# Output of a DFT surrogate for materials that may not exist

| crystal | theory | remark | predicted Tauc gap [eV] |
|---|---|---|---|
| amorphous Si77Ca13Al10 oxide | ML-r2SCAN with HSE06's shift | a learned potential made the glass; this method failed a lab check | 6.99 |
| amorphous tantalum titanium strontium oxide (Ti/(Ta+Ti+Sr) = 0.36, Sr/(Ta+Ti+Sr) = 0.06) | ML-r2SCAN with HSE06's shift | a learned potential made the glass; this method failed a lab check | 4.32 |
| amorphous tin aluminum oxide (Al/(Sn+Al) = 0.29) | ML-r2SCAN with HSE06's shift | a learned potential made the glass; this method failed a lab check | 2.65 |
| amorphous Ge11Sn7Se82 | ML-r2SCAN with HSE06's shift | a learned potential made the glass; this method failed a lab check | 1.48 |
| a-Ge–Se–S (32 at.% Ge, 41 at.% Se and 27 at.% S) | ML-r2SCAN with HSE06's shift | a learned potential made the glass; this method failed a lab check | 1.78 |
| amorphous Al74B16Sr10 oxide | ML-r2SCAN with HSE06's shift | a learned potential made the glass; this method failed a lab check | 5.81 |
| amorphous silicon aluminum boron magnesium oxide (Al/(Si+Al+B+Mg) = 0.31, B/(Si+Al+B+Mg) = 0.14, Mg/(Si+Al+B+Mg) = 0.06) | ML-r2SCAN with HSE06's shift | a learned potential made the glass; this method failed a lab check | 6.67 |
| amorphous silicon lanthanum titanium zirconium oxide (La/(Si+La+Ti+Zr) = 0.16, Ti/(Si+La+Ti+Zr) = 0.05, Zr/(Si+La+Ti+Zr) = 0.04) | ML-r2SCAN with HSE06's shift | a learned potential made the glass; this method failed a lab check | 5.20 |
| a-Ge–Te–Se–S (26 at.% Ge, 22 at.% Te, 39 at.% Se and 13 at.% S) | ML-r2SCAN with HSE06's shift | a learned potential made the glass; this method failed a lab check | 1.23 |
| amorphous germanium zinc oxide (Zn/(Ge+Zn) = 0.48) | ML-r2SCAN with HSE06's shift | a learned potential made the glass; this method failed a lab check | 3.34 |
| amorphous Si62Mo14Mg13Ca11 oxide | ML-r2SCAN with HSE06's shift | a learned potential made the glass; this method failed a lab check | 4.48 |
| amorphous tellurium zirconium boron oxide (Zr/(Te+Zr+B) = 0.29, B/(Te+Zr+B) = 0.25) | ML-r2SCAN with HSE06's shift | a learned potential made the glass; this method failed a lab check | 3.93 |
| a-Sb–P–Te–S (31 at.% Sb, 16 at.% P, 48 at.% Te and 5 at.% S) | ML-r2SCAN with HSE06's shift | a learned potential made the glass; this method failed a lab check | 0.66 |
| amorphous zirconium tantalum titanium oxide (Ta/(Zr+Ta+Ti) = 0.26, Ti/(Zr+Ta+Ti) = 0.24) | ML-r2SCAN with HSE06's shift | a learned potential made the glass; this method failed a lab check | 4.41 |
| a-HfLaSiON (31.4 at.% Hf, 6.6 at.% La, 3.3 at.% Si, 17 at.% O and 41.6 at.% N) | ML-r2SCAN with HSE06's shift | a learned potential made the glass; this method failed a lab check | 3.02 |
| amorphous titanium bismuth lead oxide (Bi/(Ti+Bi+Pb) = 0.16, Pb/(Ti+Bi+Pb) = 0.15) | ML-r2SCAN with HSE06's shift | a learned potential made the glass; this method failed a lab check | 3.66 |
| a-Si–Se–S (49 at.% Si, 27 at.% Se and 24 at.% S) | ML-r2SCAN with HSE06's shift | a learned potential made the glass; this method failed a lab check | 2.15 |
| amorphous Hf57Nb24Co13La6 oxide | ML-r2SCAN with HSE06's shift | a learned potential made the glass; this method failed a lab check | 4.33 |
| a-AlYSiON (23.3 at.% Al, 14.4 at.% Y, 4.7 at.% Si, 40.9 at.% O and 16.7 at.% N) | ML-r2SCAN with HSE06's shift | a learned potential made the glass; this method failed a lab check | 4.47 |
| amorphous tin hafnium silicon oxide (Sn<sub>0.45</sub>Hf<sub>0.33</sub>Si<sub>0.22</sub>O<sub>2</sub>) | ML-r2SCAN with HSE06's shift | a learned potential made the glass; this method failed a lab check | 3.72 |
| a-SiHfTiON (18.1 at.% Si, 11.9 at.% Hf, 8.5 at.% Ti, 30.8 at.% O and 30.8 at.% N) | ML-r2SCAN with HSE06's shift | a learned potential made the glass; this method failed a lab check | 3.31 |
| amorphous B55Si24Ca21 oxide | ML-r2SCAN with HSE06's shift | a learned potential made the glass; this method failed a lab check | 7.06 |
| amorphous Hf65P23Si12 oxide | ML-r2SCAN with HSE06's shift | a learned potential made the glass; this method failed a lab check | 5.90 |
| amorphous Se43Zr35La22 oxide | ML-r2SCAN with HSE06's shift | a learned potential made the glass; this method failed a lab check | 4.68 |